| formula | method | result |
|---|---|---|
| LiI(110)/Ba₃As₂O₈(0001) interface | ML-r²SCAN+rVV10 with HSE06 band edges | VBO (LiI relative to Ba₃As₂O₈) 1.41 eV |
| Sr₄As₂O(001)/Ba₂ZnAs₂(010) interface | ML-r²SCAN+rVV10 with HSE06 band edges | VBO (Sr₄As₂O relative to Ba₂ZnAs₂) -0.39 eV |
| NaYS₂(101̄4)/SnO₂(100) interface | ML-r²SCAN+rVV10 with HSE06 band edges | VBO (NaYS₂ relative to SnO₂) 2.31 eV |
| rhombohedral LaAlO₃(101̄4)/K₂SO₄(100) interface | ML-r²SCAN+rVV10 with HSE06 band edges | VBO (LaAlO₃ relative to K₂SO₄) 1.31 eV |
| ε-GaSe(0001)/monoclinic BiVO₄(010) interface | ML-r²SCAN+rVV10 with HSE06 band edges | VBO (GaSe relative to BiVO₄) 2.18 eV |
| K₃OI(100)/Nb₂O₅(100) interface | ML-r²SCAN+rVV10 with HSE06 band edges | VBO (K₃OI relative to Nb₂O₅) 1.36 eV |
| Ar(110)/ZrGeTe₄(010) interface, fit 2 | ML-r²SCAN+rVV10 with HSE06 band edges | VBO (Ar relative to ZrGeTe₄) -6.19 eV |
| Bi₂GeTe₄(0001)/SrZn₂P₂(0001) interface | ML-r²SCAN+rVV10 with HSE06 band edges | VBO (Bi₂GeTe₄ relative to SrZn₂P₂) -0.59 eV |
| R3m BaTiO3(11-20) on Fm-3m CsF(100) | ML-r²SCAN+rVV10 with HSE06 band edges | VBO (BaTiO₃ relative to CsF) 2.03 eV |
| Pm-3m SrZrO3(110) on F-43m BeSe(110) | ML-r²SCAN+rVV10 with HSE06 band edges | VBO (SrZrO₃ relative to BeSe) -2.44 eV |
| CdTe(111)B/RbF(100) interface | ML-r²SCAN+rVV10 with HSE06 band edges | VBO (CdTe relative to RbF) 3.70 eV |
| P4/nmm SnO(001) on P43212 ZnP2(001) | ML-r²SCAN+rVV10 with HSE06 band edges | VBO (SnO relative to ZnP₂) 0.57 eV |
| SrCO₃(001)/InP(100) interface, fit 2 | ML-r²SCAN+rVV10 with HSE06 band edges | VBO (SrCO₃ relative to InP) -2.87 eV |
| trigonal GeO₂(101̄1)/RhF₃(101̄4) interface | ML-r²SCAN+rVV10 with HSE06 band edges | VBO (GeO₂ relative to RhF₃) -1.40 eV |
| AlInAs₂(100) [zincblende (110)]/AlGaAs₂(001) [zincblende (100)] interface | ML-r²SCAN+rVV10 with HSE06 band edges | VBO (AlInAs₂ relative to AlGaAs₂) -0.05 eV |
| P-4m2 Ga2AsP(100) [zincblende (110)] on R-3m Ba3As2O8(01-12) | ML-r²SCAN+rVV10 with HSE06 band edges | VBO (Ga₂AsP relative to Ba₃As₂O₈) 3.75 eV |